Machine-learning estimates for real and hypothetical materials (not simulated directly).

| crystal | space group | case | method | remark | result |
|---|---|---|---|---|---|
| hexagonal FrK2Ag3P2 | #173 | 300 K | ML-r2SCAN+rVV10 | - | κ_lat without phonon-isotope scattering 0.88 W m-1 K-1 |
| melt-quenched amorphous (Ta2O5)0.509(Y2O3)0.277(SiO2)0.214 | - | - | ML-r²SCAN | a learned potential made the glass | predicted bandgap energy with band tails included 3.87 eV |
| Pmc21 InGaN2(100) [wurtzite (11-20)] on Fm-3m TmN(100) | - | - | ML-r2SCAN+rVV10 with HSE06 band edges | 4f levels left out | ΔE_v (InGaN2 relative to TmN) -0.71 eV |
| monoclinic V5FeCO14 | #5 | - | ML-r2SCAN+U and HSE06 | - | electronic dielectric constant 4.06 |
| orthorhombic RuTeSe | #43 | - | ML-r²SCAN | - | conduction-band effective mass 0.68 mₑ |
| hexagonal Ge9N10 | #176 | 300 K | ML-r²SCAN | - | κ_lat without phonon-isotope scattering 28.6 W m-1 K-1 |
| Sr2Ac4O5S3 | R-3m | - | ML-r²SCAN | - | ε(0) 14.5 |
| tetragonal Rb2K2OBr2 | #139 | - | ML-HSE06 | - | predicted E_g 2.18 eV |
| InTc/a-Al2O3 interface | - | - | ML-r²SCAN | a learned potential made the glass; this method failed a lab check | effective work function 4.09 eV |
| monoclinic technetium(IV) chloride | #13 | - | ML-r2SCAN+rVV10 and HSE06 | - | ε(0) 5.89 |
| tetragonal YNiFeCr2 | #119 | - | ML-r²SCAN | - | formation enthalpy 0.07 eV atom⁻¹ |
| monoclinic Na3LaNp2Te6 | #12 | - | ML-r2SCAN+rVV10 | - | formation enthalpy -1.47 eV atom⁻¹ |
| Sr2YGaO5 | Ima2 | - | ML-r²SCAN | - | high-frequency dielectric constant ε_∞ (r2SCAN) 3.60 |
| orthorhombic SrPdAl3 | #63 | Al/Pd site exchange, charge: 0 | ML-r²SCAN | - | energy cost of swapping two nearby atoms 0.65 eV |
| a-Ni50Zr28P22 | - | - | ML-r²SCAN | a learned potential made the glass | formation energy -0.73 eV atom⁻¹ |
| orthorhombic Na(ClO2)F2 | #63 | - | ML-r²SCAN | - | ε(0) 4.93 |